Machine-learning estimates, not calculations

We ran surrogate HSE06 on a Sc_Si substitution next to a Li atom at an interstitial site in 4H-SiC in P63mc and found that its equilibrium binding energy at mid-gap is 0.99 eV. We ran ML-estimated HSE06 on a K_Ga substitution paired with a Cr interstitial in hexagonal GaN and found that its E_B (neutral) is 4.77 eV. We ran estimated HSE06 on a nearest-neighbor pair of W on the Hf site and a W atom occupying a Hf site in monoclinic HfO2 in P21/c and found that its binding energy (positive if they attract) (Fermi level at the host's own trapped hole's level) is -0.59 eV. When Cd on Al's site next to interstitial N in 2H-AlN is calculated with ML-predicted HSE06, the fixed-charge binding energy (q = 0) is 0.9 eV. We ran estimated HSE06 on the Ag_Zn-Zr_Zn complex in wurtzite ZnO and found that its binding energy of the pair in charge state +2 is 0.25 eV. We ran ML-estimated HSE06 on Fe on Mo's site next to interstitial H in bulk 2H-MoS2 and found that its binding energy of the neutral pair is 0.05 eV. When the nearest-neighbour configuration of the Te_O substitutional defect and substitutional Zn on the Al site in corundum (Al2O3) is calculated with ML-predicted HSE06, the neutral complex dissociation energy is 2.22 eV. We ran ML-estimated HSE06 on Mo replacing a Ga atom beside Cl replacing an As atom in zinc-blende GaAs and found that its energy released by the reaction Cl_As(+2) + Mo_Ga(+1) → Cl_As–Mo_Ga(+3) is -0.14 eV.